Wherever a method is named below, the value is a machine-learned estimate of what it would give, not a calculation or measurement. Some random noise has been added.

The ML-predicted r2SCAN result for the solute segregation energy (energy with the dopant at its preferred interface site less that with it in the semiconductor) of C at an interstitial site at the plane of contact between Cd and Si(111) (remark: an idealized interface) is about -0.84 eV.
ML-predicted HSE06 binding energy (neutral pair relative to its separate neutral parts, positive if bound) for LaAlO3 (R-3c) containing the Be_Al substitutional defect and one Hf atom in an interstitial position as nearest neighbours: 8.5 eV.
The ML-predicted r2SCAN result for the energy of segregation (dopant at the optimal interface site minus dopant in the semiconductor) of Sn on the Si sublattice located at the SiGe(001)/ScGe (CrB type) boundary (remark: an idealized interface) is 0.35 eV.
At the ML-predicted r2SCAN level, the segregation energy for an interstitial vanadium atom located at the Si(001)/Pt3In boundary (remark: an idealized interface) is -2.0 eV.
Note that the ML-predicted HSE06 total binding energy (energy released on assembling the neutral cluster from isolated neutral defects) for the vacancy-centred B2SbV cluster in silicon is 3.1 eV.
Property: bulk-to-interface transfer energy (dopant energy at the best interface site minus that in the semiconductor); system: N at an interstitial site at the boundary between Si(110) and a film of Sr5Ge3 (relaxed from COD 8101451) (remark: an idealized interface); ML-predicted r2SCAN value: -2.3 eV.
With exchange and correlation described by ML-predicted r2SCAN, the segregation energy per dopant atom for a single N atom replacing Si at the interface of amorphous Zr0.9Y0.1O1.95 on Si(001) (remark: an idealized interface; a learned potential made the glass) is -1.4 eV.
Within ML-predicted HSE06, the neutral binding energy (referenced to the two isolated neutral defects, positive if pairing is favoured) for the Sc_i defect and substitutional Ti on the Ga site side by side in Ga2O3 comes to -0.1 eV.
This section concerns the V_O defect and P at a site normally held by O on neighbouring sites in Sc2O3, whose defect-pair binding energy (all species neutral, positive for attraction) in ML-predicted HSE06 is 4.19 eV.
Within the ML-predicted r2SCAN+rVV10 approximation, the separation energy per unit area (after relaxation, impurity kept on the side that minimizes the energy) for the Pt(111)/SrMoO4(001) (scheelite structure) interface after the addition of a sheet density of 3.4e14 Si atoms per cm² (remark: this method failed a lab check: a work of adhesion's change between two substrates) takes the value 1.2 J/m².
The defect-defect binding energy that ML-predicted HSE06 assigns to a complex of Cr substituting for Ge and Zn occupying one Si site at nearest-neighbour separation in SiGe (F-43m) (remark: all defects neutral) is 0.4 eV.
In ML-predicted r2SCAN, the best-site segregation energy (interface minus semiconductor interior) associated with the Al interstitial at the interface of Si(110) with an overlayer of Cu (remark: an idealized interface) is -2.3 eV.
The ML-predicted HSE06 number for the binding energy (cost of moving the two defects far apart, all species neutral) of Fe at a site normally held by Cd and a single F atom replacing Te in adjacent positions in the zinc-blende CdTe lattice is 0.1 eV.
With exchange and correlation described by ML-predicted r2SCAN, the bulk-to-interface segregation energy for Sb on the Si sublattice at the interface of Si(001) with an overlayer of HfH2 (remark: an idealized interface) is about -0.6 eV.
